CaBi$_{2}$/4H-SiC(000$\bar{1}$) Schottky contact by ML-r²SCAN with HSE06 band edges (remark: this method failed a lab check) -> n-type Schottky barrier height 2.29 eV
Y$_{2}$Te$_{3}$ (space group P$\bar{3}$m1, trigonal) by ML-r²SCAN and r²SCAN+rVV10 -> optical dielectric constant 7.61
glassy BaO-La$_{2}$O$_{3}$ (molar ratio 67.5:32.5) by ML-r²SCAN+rVV10 (remark: a learned potential made the glass) -> elastic modulus 48.3 GPa
glassy Se$_{84}$Ge$_{13}$Ga$_{3}$ by ML-r²SCAN+D3 (remark: a learned potential made the glass) -> formation energy per atom (ΔE$_{f}$) -0.06 eV atom⁻¹
CaPt3Pd2 (space group P6/mmm), neutral Pd vacancy, Pd-rich by ML-DFT-r2SCAN -> defect formation enthalpy ΔH$_{f}$ 0.95 eV
La5Co2Al3 (space group Cmcm) by ML-DFT-r2SCAN -> intrinsic resistivity at 300 K 232 μΩ cm
Ga3AlN4 (space group P-43m), Al vacancy, in the growth that favours it most by ML-r²SCAN with HSE06 band edges (remark: further charges may be stable) -> E$_{form}$ (E$_{F}$ at midgap) 7.61 eV
amorphous Zr59Mg35Ta6 oxide by ML-r²SCAN+rVV10 (remark: a learned potential made the glass) -> formation energy per atom (E$_{form}$) -3.42 eV atom⁻¹